Formula, Symmetry, Case, Theory, Remark, Result
AlCdSbS, "R3m, No. 160", "substitutional N impurity at the S site (N_S), growth conditions giving the lowest defect formation energy", ML-r²SCAN+rVV10 with HSE06 band edges, further charges may be stable, ΔHf (EF = E_VBM + Eg/2) 3.06 eV
Al6AsP5, P31m, Si on P's site, "an ML model of the study of a defect (r²SCAN+rVV10, against HSE06's band edges)", further charges may be stable, ΔHf of the defect at EF = E_VBM + Eg/2 in its most favorable growth limit 1.02 eV
AgAs15, P-1, "interstitial Ag, in the growth that favours it most", ML-r²SCAN with HSE06 band edges, further charges may be stable, ΔHf (EF = E_VBM + Eg/2) 0.86 eV
BaZnF4, Cmc21, "interstitial Ag, in the growth that favours it most", ML-r²SCAN with HSE06 band edges, further charges may be stable, ΔHf (EF = E_VBM + Eg/2) 1.90 eV
Rb4Th2(P2Se6)3, P-1, "Br on Se's site, in the growth that favours it most", ML-r²SCAN+rVV10 with HSE06 band edges, further charges may be stable, ΔHf (EF = E_VBM + Eg/2) 1.12 eV
BiAlCdTe, "Pmn21, No. 31", "Te vacancy (V_Te), growth conditions giving the lowest defect formation energy", ML-r²SCAN with HSE06 band edges, further charges may be stable, ΔHf (EF = E_VBM + Eg/2) 1.66 eV
MoZnBa2O6, "Fm-3m, No. 225", "substitutional F impurity at the O site (F_O), growth conditions giving the lowest defect formation energy", ML-r²SCAN with HSE06 band edges, further charges may be stable, ΔHf (EF = E_VBM + Eg/2) -0.75 eV
BaGa2Ge2O8, P21/c, "La on Ba's site, in the growth that favours it most", ML-r²SCAN with HSE06 band edges, further charges may be stable, ΔHf (EF = E_VBM + Eg/2) -0.48 eV
CdLi2SiTe4, "I-42m, No. 121", H interstitial (H_i), "an ML model of the study of a defect (r²SCAN, against HSE06's band edges)", further charges may be stable, ΔHf of the defect at EF = E_VBM + Eg/2 in its most favorable growth limit 1.79 eV
SrSe, "Fm-3m, No. 225", "substitutional Li impurity at the Sr site (Li_Sr), growth conditions giving the lowest defect formation energy", ML-r²SCAN+rVV10 with HSE06 band edges, further charges may be stable, ΔHf (EF = E_VBM + Eg/2) 0.34 eV
PbSnTe2, P4/mmm, interstitial H, "an ML model of the study of a defect (r²SCAN+rVV10, against HSE06's band edges)", further charges may be stable, ΔHf of the defect at EF = E_VBM + Eg/2 in its most favorable growth limit 1.61 eV
Bi24V2O41, P222, Ni on V's site, "an ML model of the study of a defect (r²SCAN, against HSE06's band edges)", further charges may be stable, ΔHf of the defect at EF = E_VBM + Eg/2 in its most favorable growth limit 1.22 eV
AsTaO3, C2/m, "N on O's site, in the growth that favours it most", ML-r²SCAN with HSE06 band edges, further charges may be stable, ΔHf (EF = E_VBM + Eg/2) 1.85 eV
Ca3Zn3SbP2F3, P4/nmm, "Ca vacancy, in the growth that favours it most", ML-r²SCAN with HSE06 band edges, further charges may be stable, ΔHf (EF = E_VBM + Eg/2) 0.66 eV
SrCa2O3, "P-3m1, No. 164", interstitial O (O_i), "an ML model of the study of a defect (r²SCAN, against HSE06's band edges)", further charges may be stable, ΔHf of the defect at EF = E_VBM + Eg/2 in its most favorable growth limit 2.09 eV
C6H4AgN3O3, "P21/c, No. 14", "substitutional Li impurity at the H site (Li_H), growth conditions giving the lowest defect formation energy", ML-r²SCAN with HSE06 band edges, further charges may be stable, ΔHf (EF = E_VBM + Eg/2) 0.94 eV